Estimates for ideal, clean interfaces

surrogate r²SCAN+rVV10 predicts that the SnTe(100)/CaS(100) interface has an ideal work of separation of 0.37 J/m². surrogate r²SCAN+rVV10 predicts that I4/mcm Ir3Si(110) on P63/mmc Be(0001) has an ideal work of separation of 5.4 J/m². surrogate r²SCAN+rVV10 gives the VN(100)/InPS4(100) interface (remark: this method failed a lab check: work of separation) an ideal work of separation of 0.54 J/m². surrogate r²SCAN+rVV10 gives the FeNi3(110)/LuN(100) interface (remark: this method failed a lab check: work of separation) an ideal work of separation of 2.98 J/m². surrogate r²SCAN+rVV10 gives P4/mmm TiAl(110) on P6/mmm YCo5(11-21) an ideal work of separation of 4.03 J/m². surrogate r²SCAN+rVV10 gives Pnma Pt2Ge3(100) on R-3m LiPb(11-20) an ideal work of separation of 1.74 J/m². surrogate r²SCAN+rVV10 predicts that Fddd TiSi2(111) on P4/nmm TmOI(001) (remark: this method failed a lab check: work of separation) has an ideal work of separation of 0.27 J/m². surrogate r²SCAN+rVV10 gives the MnAs(10-10)/YPd3(100) interface an ideal work of separation of 2.44 J/m². surrogate r²SCAN+rVV10 predicts that the SmSF(001)/CaO(100) interface has an ideal work of separation of 0.54 J/m². surrogate r²SCAN+rVV10 gives Pnma Pd3B(001) on I4/mmm RbAgO(110) (remark: this method failed a lab check: work of separation) an ideal work of separation of 0.88 J/m². surrogate r²SCAN+rVV10 predicts that the ferroelectric orthorhombic ZrO2(110)/Dy2O3(110) interface has an ideal work of separation of 3.16 J/m². surrogate r²SCAN+rVV10 predicts that the Au(100)/TmNiSb(110) interface (remark: this method failed a lab check: work of separation) has an ideal work of separation of 2.28 J/m². surrogate r²SCAN+rVV10 predicts that I41/amd YSi2(001) on Pnma SrNbO3(101) has an ideal work of separation of 2.32 J/m². surrogate r²SCAN+rVV10 predicts that the Mo(100)/Rb2PtS2(011) interface (remark: this method failed a lab check: work of separation) has an ideal work of separation of 1.2 J/m². surrogate r²SCAN+rVV10 gives the MnSb(10-10)/PdS2(001) interface (remark: this method failed a lab check: work of separation) an ideal work of separation of 0.37 J/m². surrogate r²SCAN+rVV10 gives the SrGa4(112)/DyCl3(001) interface (remark: this method failed a lab check: work of separation) an ideal work of separation of 0.47 J/m². surrogate r²SCAN+rVV10 predicts that the PdS(110)/BaAgP(10-10) interface has an ideal work of separation of 1.51 J/m². surrogate r²SCAN+rVV10 gives Pt(111) deposited on MgTiO3(10−14) (remark: this method failed a lab check: a work of adhesion's change between two substrates) an ideal work of separation of 1.08 J/m². surrogate r²SCAN+rVV10 gives the TiSi2(001) (Cmcm)/GdTaO4(11-1) interface (remark: this method failed a lab check: work of separation) an ideal work of separation of 1.02 J/m². surrogate r²SCAN+rVV10 gives the IrO2(100)/YPO4(110) interface (remark: this method failed a lab check: work of separation) an ideal work of separation of 1.28 J/m². surrogate r²SCAN+rVV10 predicts that the Pt2B(0001)/CrB(010) interface has an ideal work of separation of 4.06 J/m². surrogate r²SCAN+rVV10 predicts that the NiB(010)/Cu2GeTe3(010) interface has an ideal work of separation of 1.17 J/m². surrogate r²SCAN+rVV10 gives the PtSe2(0001)/Ti3Al(0001) interface an ideal work of separation of 2.05 J/m². surrogate r²SCAN+rVV10 gives the In(110)/Pd2Si(0001) interface an ideal work of separation of 2.2 J/m². surrogate r²SCAN+rVV10 gives P-3m1 Zr5Te6(11-20) on P21/m NbSe3(001) an ideal work of separation of 1.11 J/m². surrogate r²SCAN+rVV10 predicts that the CoGa3(111)/hexagonal Co(10-10) interface has an ideal work of separation of 3.22 J/m². surrogate r²SCAN+rVV10 gives CuZn(110) deposited on β-silicon nitride-type Si3N4(0001) (remark: this method failed its lab check) an ideal work of separation of 1.37 J/m². surrogate r²SCAN+rVV10 predicts that Ag(001) deposited on BeO(11−20) (remark: this method failed a lab check: a work of adhesion's change between two substrates) has an ideal work of separation of 0.53 J/m². surrogate r²SCAN+rVV10 predicts that Fe(110) on Mo2B(101) (CuAl2 structure) (remark: this method has passed no lab check, and failed one on pairs that react) has an ideal work of separation of 4.69 J/m². surrogate r²SCAN+rVV10 predicts that the NbRu(111)/BaNiF6(11-20) interface (remark: this method failed a lab check: work of separation) has an ideal work of separation of 3.58 J/m². surrogate r²SCAN+rVV10 predicts that Fm-3m MgO(100) on I-42d CuBS2(103) has an ideal work of separation of 0.52 J/m². surrogate r²SCAN+rVV10 predicts that the Ba2Nb5O9(001)/GeSe(100) interface (remark: this method failed a lab check: work of separation) has an ideal work of separation of 0.93 J/m².